hexagonal Ba0.1Sr0.9MnO3 (P63/mmc, hexagonal) exhibits an ML-estimated lattice parameter c of 7.66 ångströms.